ML-r²SCAN+rVV10 predicts that PtSe2 monolayer supported on Sc(0001) has a Wad (unrelaxed) of 3.81 J/m2.
ML-HSE06 gives V_Te in BaAgPuTe3 (space group Cmcm, #63) (remark: further charges may be stable) a transition level ε(0/-) measured from the VBM of 1.08 eV.
ML-r²SCAN+rVV10 with HSE06 band edges gives cubic LuS(100)/tetragonal Cu2HgGeS4(110) (remark: this method failed a lab check) a barrier height ΦBn of 0.36 eV.
ML-r²SCAN predicts that the (100) surface of SrCa7FeGe7Pt8 (space group P4/mmm) has a workfunction of 3.31 eV.
ML-r²SCAN gives Pb2CuFeO3S (space group P4/nmm, #129) (remark: without LO-TO splitting) a highest phonon wavenumber at q = 0 (without LO–TO splitting) of 605 cm⁻¹.
ML-r²SCAN predicts that a (001)-oriented K3AsTeSeS2 surface (space group P21/c, #14) has a surface energy σ of 0.18 J/m2.
ML-r²SCAN gives the (110) surface of Fe7CoNi14Pd7N9 (space group P4/mmm) a workfunction of 4.64 eV.
ML-r²SCAN+rVV10 gives CH7N3O4S (space group P21/c, #14) (temperature: 300 K) a lattice thermal conductivity κ_pure of isotopically pure material of 1.93 W m-1 K-1.
ML-HSE06 gives V_Se in Li2HgSiSe3S (space group Cm, #8) (remark: further charges may be stable) a transition level ε(0/-) measured from the VBM of 2.20 eV.
ML-r²SCAN+rVV10 with HSE06 band edges gives Au(111)/YTaO4(010) a barrier height ΦBn of 1.93 eV.
ML-r²SCAN gives MnCo2Ir (space group P-6m2, #187) an enthalpy of formation of -0.04 eV per atom.
ML-r²SCAN+rVV10 with HSE06 band edges predicts that F-43m InP(110) on R3c LiTaO3(11-20) has a VBO (InP relative to LiTaO3) of 3.24 eV.